## CuIr2O6 in P-31m, neutral vacant oxygen site, in the oxygen-rich limit
ML-r²SCAN results
ΔE_f: 2.6 eV

## amorphous Si61Ca26Zn13 oxide
ML-r²SCAN results
remark: a learned potential made the glass
total dielectric constant (electronic + ionic): 7.2